To the reader: each result here is what a machine-learned model estimates the named functional would give, not a calculation or measurement. Some random noise has been added.

The ML-estimated HSE06 value of the binding energy (separated minus paired, all defects neutral) for an extra Pd atom between lattice sites in the first coordination shell of Fe at an interstitial site in Si (Fd-3m) is 0.89 eV.
We report the ML-estimated r2SCAN+rVV10 work of separation (relaxed, with the impurity staying on whichever surface gives the lower energy) for Pd(111) deposited over 1.1e15 N atoms per square centimetre on X2 oxyorthosilicate-type Y2SiO5(001) (remark: this method failed a lab check: a work of adhesion's change between two substrates) as 0.33 J/m2.
ML-estimated HSE06 puts the binding energy (separated minus paired, all defects neutral) for a defect pair in quartz-type GeO2 with an extra Ru atom between lattice sites next to interstitial W at 2.9 eV.
Applied to one Te atom in place of a host Si atom at the interface that SiGe(001) forms with Gd (hcp) (remark: an idealized interface), ML-estimated r2SCAN gives the interface segregation energy as -4.3 eV.
As for the Pb(111)-on-La2SiO5(100) (X1 oxyorthosilicate structure) interface carrying B at 7.6 atoms per nm² (remark: this method failed a lab check: a work of adhesion's change between two substrates), the interfacial work of separation with ML-estimated r2SCAN+rVV10 comes out at 1.4 J/m2.
Based on ML-estimated r2SCAN, the interface segregation energy (referenced to the dopant inside the semiconductor, negative if the best interface site attracts it) for the Al_Si substitutional defect in the interfacial region of amorphous ZrO1.71N0.19/SiGe3(001) (remark: an idealized interface; a learned potential made the glass) is estimated at -0.70 eV.
Checked the ML-estimated HSE06 binding energy of the added interstitial for an extra vanadium atom between lattice sites held at a cluster of two Sn substituted next to a vacancy in germanium (remark: all defects neutral) and got 2.2 eV.
Within ML-estimated HSE06, the complex binding energy (sum of the two neutral formation energies minus that of the neutral pair) for SiGe, ordered as zinc blende (the real alloy is random) containing one Nb atom in place of a host Si atom and substitutional Ru on the Si site as nearest neighbours comes to 1.3 eV.
The ML-estimated r2SCAN prediction for the best-site segregation energy of the Ti5Sn3/Si(001) interface with a substitutional Ge atom (remark: an idealized interface) is -0.4 eV.
In the ML-estimated HSE06 description of Bi at a site normally held by O and a single Re atom replacing Zn on neighbouring sites in crystalline InGaZnO4, with Ga and Zn ordered in rows, the neutral binding energy (referenced to the two isolated neutral defects, positive if pairing is favoured) is 1.5 eV.
ML-estimated HSE06 puts the pair binding energy (energy of the isolated neutral defects minus that of the neutral pair) for the nearest-neighbour configuration of substitutional Cr on the Ge site and Zn on the Si sublattice in SiGe, ordered as zinc blende (the real alloy is random) at 0.32 eV.
For a single Na interstitial at the junction of HfN and Si(110) (remark: an idealized interface), the segregation energy at the ML-estimated r2SCAN level of theory is -0.20 eV.
ML-estimated r2SCAN+rVV10 relaxed work of separation for an overlayer of Au(111) on BaO(001) (rock salt structure) with O at 1/3 monolayer coverage at the buried interface (remark: this method failed a lab check: a work of adhesion's change between two substrates): 0.5 J/m².
